Machine-learning estimates, not calculations

crystal & space group & system & theory & remark & result \\
\hline
o-hafnia & No. 29 & substitutional lutetium impurity at the hafnium site paired with an interstitial vanadium atom & estimated HSE & - & binding energy (energy cost of separating the pair) for neutral defects 4.05 eV \\
wurtzite GaN & P63mc & Sc on Ga's site next to Ti on Ga's site & ML-HSE & shallow levels aren't counted & donor level (+1/0) above E_v 2.85 eV \\
Sc2O3 & Ia-3 & S migration by the interstitial mechanism, bixbyite, charge -2 & surrogate HSE & - & migration barrier 1.83 eV \\
AlAs & F-43m & Zr migration by the interstitial mechanism, zinc-blende, charge 0 & ML-predicted HSE & - & migration barrier 1.84 eV \\
alpha-aluminum oxide & No. 167 & Zn_Al–Mn_i center & surrogate HSE & - & binding energy (energy cost of separating the pair) for neutral defects 5.2 eV \\
bixbyite indium(III) oxide & - & Sc_In–Cu_i center & ML-predicted HSE & shallow levels aren't counted & double donor level (+2/+1) above E_v 1.52 eV \\
α-quartz silica & No. 154 & K_i–Na_i center & ML-HSE & - & binding energy (energy cost of separating the pair) for neutral defects 3.65 eV \\
4H-silicon carbide & No. 186 & Sn_Si–Ti_Si center & ML-predicted HSE & - & binding energy (energy cost of separating the pair) for E_F at the VBM -0.01 eV \\
c-silicon & - & Cr_i–Li_i center & estimated HSE & - & binding energy (energy cost of separating the pair) for Cr_i[0] + Li_i[+1] ⇌ (Cr_i-Li_i)[+1] 0.34 eV \\
IGZO & No. 10 & Li_Zn–Na_Ga center, an ordered alloy & surrogate HSE & shallow levels aren't counted & acceptor level (0/-1) above E_v 0.9 eV \\
carbon & No. 227 & Ag_C–Be_C center & ML-predicted HSE & shallow levels aren't counted & acceptor level (0/-1) above E_v 2.59 eV \\
zircon-type ZrSiO4 & - & B_Zr–H_i center & estimated HSE & - & binding energy (energy cost of separating the pair) for B_Zr[-1] + H_i[+1] ⇌ (B_Zr-H_i)[0] 1.79 eV \\